Rough figures, taken from calculations and perturbed at random.

For a Fe dopant on a Ga site in hexagonal GaN, the charge-state transition level (0/-1) referenced to the VBM at the approximate HSE06 level of theory is 2.8 eV.
For a defect pair of a B dopant on a Si site and a Ti dopant on a Hf site in zircon-type HfSiO<sub>4</sub> (remark: the host may rearrange around B_Si–Ti_Hf(+1)), we find the approximate HSE06 charge-state transition level (+1/0) referenced to the VBM to be about 0.86 eV.
Note that the approximate r2SCAN charge-state transition level (0/-2) referenced to the VBM for a defect pair of a Li dopant on a Zn site and a Zn vacancy in InGaZnO<sub>4</sub> (P2/m, ordered alloy structure) (remark: the host may rearrange around Li_Zn–v_Zn(0)) is about 0.7 eV.
The charge-state transition level (0/-1) referenced to the VBM for O on C's site next to a vacancy of C in C (Fd-3m), according to approximate r2SCAN, is 2.06 eV.
Approximate HSE06 predicts the charge-state transition level (+3/+2) referenced to the VBM for a defect pair of a Hf dopant on a Ga site and a N dopant on an O site in monoclinic Ga<sub>2</sub>O<sub>3</sub> to be 0.85 eV.
The approximate HSE06 charge-state transition level (-1/-2) referenced to the VBM for a defect pair of an Al dopant on a Si site and a La dopant on a Hf site in HfSiO<sub>4</sub> (I4<sub>1</sub>/amd) (remark: Al_Si–La_Hf can rearrange into a lower defect) is 1.58 eV.
If approximate HSE06 is used for a defect pair of N in an interstitial position and O in an interstitial position in 4H-SiC (remark: N_i–O_i can rearrange into a lower defect; the host may rearrange around N_i–O_i(+1)), the resulting charge-state transition level (+2/+1) referenced to the VBM is -0.14 eV.
The predicted charge-state transition level (-1/-2) referenced to the VBM for a defect pair of a Mg dopant on a B site and a B vacancy in c-BN (remark: Mg_B–v_B can rearrange into a lower defect), using approximate HSE06, is about 2.7 eV.
Approximate r2SCAN | a defect pair of Zn at a substitutional site and Ni in an interstitial position in diamond cubic Si | charge-state transition level (0/-1) referenced to the VBM | about 0.4 eV
Approximate r2SCAN charge-state transition level (-2/-3) referenced to the VBM for a defect pair of a Ca dopant on an Y site and a Ge dopant on an Y site in cubic Y<sub>2</sub>O<sub>3</sub> (Ia-3) (remark: some electrons of Ca_Y–Ge_Y(-3) may be the host's own): about 4.3 eV.
For a defect pair of an Al dopant on an Y site and a Ca dopant on an Y site in C-type Y<sub>2</sub>O<sub>3</sub>, we find the approximate r2SCAN charge-state transition level (0/-1) referenced to the VBM to be 1.2 eV.
Approximate HSE06 puts the charge-state transition level (-1/-2) referenced to the VBM for Ca on Sn's site in rutile SnO2 (P42/mnm) at about 1.09 eV.
For a system consisting of a defect pair of a S dopant on an O site and an O vacancy in monoclinic HfO<sub>2</sub> (P2<sub>1</sub>/c) (remark: a level of S_O–v_O may be missing), the approximate r2SCAN charge-state transition level (+2/+1) referenced to the VBM is 3.46 eV.
Note that the approximate PBE0 charge-state transition level (+2/+1) referenced to the VBM for N on O's site next to P on Si's site in ZrSiO4 (I41/amd) is 1.72 eV.
